Machine-learning estimates for real and hypothetical materials (not first-principles results):

## Ba<sub>2</sub>CoPdO<sub>6</sub> (#2)
ML-r²SCAN+U results
longitudinal elastic wave velocity (v<sub>l</sub>): 4.83 km s⁻¹

## YCrFe3Ge3 (P63/mcm)
ML-r2SCAN meta-GGA results
longitudinal elastic wave velocity (v<sub>l</sub>): 5.13 km s⁻¹

## Sc<sub>20</sub>Cu<sub>3</sub>C<sub>9</sub>Se<sub>3</sub>S<sub>4</sub> (#8)
ML-r2SCAN meta-GGA results
longitudinal elastic wave velocity (v<sub>l</sub>): 6.89 km s⁻¹

## La<sub>3</sub>ScGeS<sub>7</sub> (#173)
ML-r2SCAN meta-GGA results
longitudinal elastic wave velocity (v<sub>l</sub>): 4.70 km s⁻¹

## Ca<sub>3</sub>AlP<sub>3</sub> (#229)
ML-r²SCAN+rVV10 results
longitudinal elastic wave velocity (v<sub>l</sub>): 6.59 km s⁻¹

## Zr<sub>3</sub>Tl<sub>2</sub>S<sub>2</sub> (#166)
ML-r2SCAN meta-GGA results
longitudinal elastic wave velocity (v<sub>l</sub>): 4.16 km s⁻¹

## Ni<sub>2</sub>AgAl<sub>3</sub> (#123)
ML-r2SCAN meta-GGA results
longitudinal elastic wave velocity (v<sub>l</sub>): 5.98 km s⁻¹

## Mn3Ga2In (Cmmm)
ML-r2SCAN meta-GGA results
longitudinal elastic wave velocity (v<sub>l</sub>): 4.65 km s⁻¹

## LaScMn<sub>4</sub>Zn<sub>5</sub>Ga<sub>10</sub> (#65)
ML-r2SCAN meta-GGA results
longitudinal elastic wave velocity (v<sub>l</sub>): 4.73 km s⁻¹

## EuCu<sub>2</sub>Ge<sub>2</sub> (#129)
ML-r2SCAN meta-GGA results
longitudinal elastic wave velocity (v<sub>l</sub>): 4.26 km s⁻¹

## Sn<sub>7</sub>Al<sub>3</sub> (#12)
ML-r2SCAN meta-GGA results
longitudinal elastic wave velocity (v<sub>l</sub>): 3.42 km s⁻¹

## Li<sub>2</sub>Sm<sub>2</sub>MgZr<sub>3</sub>Sn<sub>8</sub> (#42)
ML-r2SCAN meta-GGA results
longitudinal elastic wave velocity (v<sub>l</sub>): 4.39 km s⁻¹

## HfZrCa<sub>2</sub> (#123)
ML-r2SCAN meta-GGA results
longitudinal elastic wave velocity (v<sub>l</sub>): 3.81 km s⁻¹

## K<sub>2</sub>Na<sub>2</sub>P<sub>4</sub>O<sub>12</sub>·2H<sub>2</sub>O (#2)
ML-r2SCAN meta-GGA results
longitudinal elastic wave velocity (v<sub>l</sub>): 4.55 km s⁻¹

## Sr<sub>2</sub>YEr<sub>2</sub>CdAg<sub>5</sub>S<sub>10</sub> (#12)
ML-r2SCAN meta-GGA results
longitudinal elastic wave velocity (v<sub>l</sub>): 4.20 km s⁻¹

## Sr<sub>2</sub>RuPtC (#123)
ML-r2SCAN meta-GGA results
longitudinal elastic wave velocity (v<sub>l</sub>): 4.30 km s⁻¹

## SrLa<sub>2</sub>Ni<sub>3</sub> (#123)
ML-r2SCAN meta-GGA results
longitudinal elastic wave velocity (v<sub>l</sub>): 3.43 km s⁻¹

## Y<sub>3</sub>Mg<sub>3</sub>RhGeAg (#174)
ML-r2SCAN meta-GGA results
longitudinal elastic wave velocity (v<sub>l</sub>): 4.70 km s⁻¹

## SrGa3Sn (Imm2)
ML-r2SCAN meta-GGA results
longitudinal elastic wave velocity (v<sub>l</sub>): 3.51 km s⁻¹

## La<sub>3</sub>Zn<sub>7</sub>Pd<sub>2</sub> (#166)
ML-r2SCAN meta-GGA results
longitudinal elastic wave velocity (v<sub>l</sub>): 3.72 km s⁻¹

## Y<sub>3</sub>TaC<sub>4</sub> (#65)
ML-r2SCAN meta-GGA results
longitudinal elastic wave velocity (v<sub>l</sub>): 6.66 km s⁻¹

## TiPdPt<sub>2</sub> (#123)
ML-r2SCAN meta-GGA results
longitudinal elastic wave velocity (v<sub>l</sub>): 5.07 km s⁻¹

## Ti<sub>3</sub>ZnO (#63)
ML-r2SCAN meta-GGA results
longitudinal elastic wave velocity (v<sub>l</sub>): 7.21 km s⁻¹

## Pd<sub>2</sub>NiZn<sub>3</sub> (#123)
ML-r2SCAN meta-GGA results
longitudinal elastic wave velocity (v<sub>l</sub>): 4.94 km s⁻¹